# Learned estimates of DFT results for possibly hypothetical materials (not first-principles results)

compound & space group & system & theory & remark & result \\
\hline
ZnSnP₂(110)/LaScO₃(100) heterojunction & - & - & ML-r2SCAN+rVV10 with HSE06 band edges & - & band offset VBM(film) − VBM(substrate) 2.81 eV \\
ordered Ba₀.₄Ca₀.₆O & I4/mmm & - & ML-r2SCAN meta-GGA & - & directionally averaged lattice thermal conductivity κ_l at room temperature for a monoisotopic composition (Peierls–Boltzmann equation, r2SCAN) 3.03 W/mK \\
amorphous Al oxynitride with 17% N & - & - & an ML model of a learned potential & - & mass density (ρ) 2.98 g/cc \\
FeSbSe & P2₁/c & fluorine dopant on a selenium site (F_Se), at the allowed chemical potentials that minimize its formation energy & ML-r2SCAN with HSE06 band edges & further charges may be stable & ΔH_f (E_F = E_VBM + E_g/2) 2.06 eV \\
In0.5Ga0.5As0.9375Sb0.0625/In0.875Ga0.125P on InP(001) & - & - & ML-HSE06 + spin-orbit coupling & this method failed a lab check & band offset VBM(first layer) − VBM(second layer) 0.48 eV \\
Cs₂BaUSe₄ & P2/m & (001) face & ML-r2SCAN+rVV10 & - & valence band maximum below the vacuum level 1.75 eV \\
CsTaTeO6 & P4122 & - & ML-r2SCAN+U & - & G-modulus 88 GPa \\
amorphous Sb13Te87 & - & - & ML-r2SCAN+D3 & a learned potential made the glass & formation energy per atom 0.08 eV per atom \\
amorphous Co76Nb24 oxide & - & - & ML-r2SCAN+rVV10 & a learned potential made the glass & mass density (ρ) 5.25 g/cc \\
YZn₂Si₂ & I4/mmm & (103) face & ML-RPBE & - & E_ad of O using RPBE -1.05 eV \\
Y₃Tm₃Si₆Pb₂O₂₅ & Pnma & - & ML-r2SCAN meta-GGA & without LO-TO splitting & highest-frequency Γ mode without LO–TO splitting 1067 cm-1 \\
amorphous B62Al38 oxynitride with 32% N & - & - & ML-r2SCAN+rVV10 & a learned potential made the glass & mass density (ρ) 2.44 g/cc \\
SrCaSn(101)/YFeO₃(100) heterojunction & - & - & ML-r2SCAN+rVV10 with HSE06 band edges & - & band offset VBM(film) − VBM(substrate) 2.58 eV \\
melt-quenched amorphous Ni-Ta-P (18 at.% Ta and 12 at.% P, balance Ni) & - & - & ML-r2SCAN meta-GGA & a learned potential made the glass; the modulus is about 15% above a fully relaxed glass's & Young's modulus 142 GPa \\
SrGaInTe₄ & P4/nbm & (310) face & ML-r2SCAN+rVV10 & - & valence band maximum below the vacuum level 5.40 eV \\
Zr₂GeC & P6₃/mmc & (202̄1) face & ML-DFT (PBEsol) & - & surface energy per unit area 1.97 J/m^2 \\
CoPt(101)/MoFeSb(110) (F4̄3m) & - & - & ML-r2SCAN+rVV10 & this method failed a lab check & ideal work of separation (W_sep) 3.83 J/m^2 \\
SrZn₂Br₆ & P3̄1m & - & ML-r2SCAN+rVV10 & - & predicted E_g 3.87 eV \\
Ti₂Au₆Sb & C2/m & - & ML-r2SCAN meta-GGA & - & unscreened plasma frequency 2.88 eV \\
glassy LaSiAlON (26.4 at.% La, 8.5 at.% Si, 5.7 at.% Al, 47.5 at.% O and 11.9 at.% N) & - & - & ML-HSE06 hybrid DFT & a learned potential made the glass & predicted E_gap (incl. tail states) 4.03 eV \\
FeGeMoO6 & P42nm & at 300 K & ML-r2SCAN+U & - & lattice thermal conductivity κ_l in the absence of isotopic disorder 14.3 W/mK \\
amorphous Hf0.8Sm0.2O1.9 on Ge & - & - & ML-r2SCAN with hybrid band edges & a learned potential made the glass; this method failed a lab check; 4f levels left out & conduction band offset (CBO, the insulator relative to the semiconductor) 2.72 eV \\
amorphous Ge24Sb6Se53S17 & - & - & ML-r2SCAN with HSE06's shift & a learned potential made the glass; this method failed a lab check & predicted E_Tauc 1.83 eV \\
WO₃(001)/CaCN₂(011̄2) heterojunction & - & - & ML-r2SCAN+rVV10 with HSE06 band edges & - & band offset VBM(film) − VBM(substrate) -1.98 eV \\